Calculated results with some random noise added

approximate HSE06 run on monoclinic HfO2 (P21/c), W_Hf-H_i pair finished: binding energy associated with W_Hf(+1) + H_i(-1) → W_Hf–H_i(0) = 1.22 eV